These calculated values have been blurred a little, so none is exact

Q: What does approximate HSE06 give for a F(i) center in monoclinic HfO2 (P21/c) (remark: the host may rearrange around F_i(0); F_i can rearrange into a lower defect)?
A: The acceptor ionization energy (0/-1) is 0.43 eV.

Q: What does approximate HSE06 give for the Zn(Al)–Zr(Al) pair in wurtzite AlN?
A: The (+1/0) defect level above the top of the valence band is 0.66 eV.